ML estimates for materials that may not exist (not calculations).

With an ML model of a dielectric-dependent hybrid+SOC, we obtain for the β-Al0.25In0.25Ga1.5O3/β-AlGa0.75In0.25O3 heterojunction, (010) orientation, at the in-plane lattice constant of β-Ga2O3 (remark: this method failed a lab check) a hole barrier from the first layer into the second of 0.09 eV.

Calculations on β-In0.5Ga1.5O3/β-Al1.5In0.5O3 on β-Al0.75Ga1.25O3(001) with an ML model of a dielectric-dependent hybrid+SOC (remark: this method failed a lab check) yield a hole barrier from the first layer into the second of 0.40 eV.